Values estimated by a neural network for materials that may not exist

ML-r2SCAN+rVV10 with HSE06 band edges predicts that AlF3(11−20) covered by Ti(0001) has a Schottky barrier Φ_n of 3.15 eV.